However they are worded, all statements below give machine-learned estimates of the named method's results, not calculations or measurements. Some random noise has been added.

Property: complex binding energy (positive if bound) for neutral pair from neutral constituents; system: a W-for-Ge substitution next to a vanadium-for-Ge substitution in zinc-blende SiGe (F-43m, #216, compositionally ordered alloy); ML-HSE06 value: 1.0 eV.
When the sulfur interstitial held at a dopant-vacancy complex of composition NV in diamond cubic Si (#227) (remark: all defects neutral) is treated with ML-HSE06, the interstitial trapping energy is 5.70 eV.
This section concerns the (Be(Si) + Cr(Si)) complex in zinc blende Si0.5Ge0.5 (an ordered alloy), whose binding energy (positive if they attract) (between neutral defects) in ML-HSE06 is 0.1 eV.
Using ML-HSE06, we find that the E$_b$ for neutral defects (energy cost of separating the pair) for a nearest-neighbor As$_{N}$–Mo$_{i}$ pair in GaN (gallium mononitride) is about 1.59 eV.
For the complex binding energy for neutral pair from neutral constituents (energy released on pairing) for the Zr_Hf–Cr_i center in HfO2 (Pca21, orthorhombic), the ML-HSE06 value is 1.48 eV.
The entry for the Li-Ca pair (Li_Ge–Ca_Ge) in diamond-cubic Ge records the ML-HSE06 complex binding energy for neutral defects (positive if bound) as about 2.6 eV.
For gallium replacing zirconium neighboring carbon replacing zirconium in ordered Hf0.5Zr0.5O2 (Pc, an ordered alloy), the binding energy (positive if they attract) (between neutral defects) at the ML-HSE06 level of theory is 0.3 eV.
Modelling an interface holding chromium at a dose of 7.0e14 cm^-2 between Fe(110) and MnP-type NiGe(210) (remark: not checked against measurements) with ML-r2SCAN, one finds that the relaxed work of separation (impurity left on the energetically preferred surface) is 3.6 J m-2.
Q: What is the ML-r2SCAN bulk-to-interface segregation energy for a single oxygen interstitial placed at the Co-on-Si(001) interface (remark: an idealized interface)? A: about -0.9 eV.
Note on one aluminum atom in place of a host Si atom at the interface between a-Hf0.7Ga0.3O1.85 and SiGe3(001) (remark: an idealized interface; a learned potential made the glass): segregation energy (dopant energy at the best interface site minus that inside the semiconductor) with ML-r2SCAN is about -0.16 eV.
With the ML-r2SCAN functional, the dopant segregation energy (best interface site relative to the semiconductor interior, negative if the interface is preferred) for substitutional tin at the buried interface of Ga (α-gallium)-covered Si(110) (remark: an idealized interface) works out to about -0.6 eV.
We consider Mo on Si's site next to Ti on Si's site in diamond cubic Si (Fd-3m), for which the ML-HSE06 binding energy of the complex (neutral pair from neutral constituents, energy released on pairing) is 1.9 eV.
In the ML-HSE06 description of Sr on Ti's site next to interstitial Sc in rutile TiO2 (P42/mnm), the E$_{b}$ (neutral defects, isolated defects minus complex) is 4.5 eV.
The ML-r2SCAN+rVV10 result for the film-substrate work of separation (including relaxation, with the impurity remaining on the surface where it is more stable) of Al3Sc(111) in contact with TaN(001) (rock salt type) across an interface containing 0.55 ML of hydrogen (remark: this method has passed no lab check, and failed one on pairs that react) is 1.7 J m-2.
The ML-r2SCAN data give the segregation energy (negative when the best interface site is more stable than a site inside the semiconductor) for interstitial boron at an interface site in the a-Ga0.7La0.3O1.5/Si(001) stack (remark: an idealized interface; a learned potential made the glass) as about -2.6 eV.
Method: ML-HSE06; property: E$_{bind}$ (> 0 is attractive) for neutral defects; structure: a Mn–P defect pair (Mn$_\text{i}$–P$_\text{Se}$) in 2H-tungsten diselenide; value: 2.03 eV.
The short answer is that the ML-r2SCAN work of separation after relaxation for Nb(110) on ZrO2(210) (polar orthorhombic hafnia type) with 1/4 ML of hydrogen between them (remark: not checked against measurements) is 1.5 J m-2.
For NiAl(110)/Ta-terminated CuAl2-type Ta2B(001) with silicon at 12.7 atoms per nm² between film and substrate (remark: this method has passed no lab check, and failed one on pairs that react), the work of separation after relaxation expected from ML-r2SCAN+rVV10 is 2.5 J m-2.
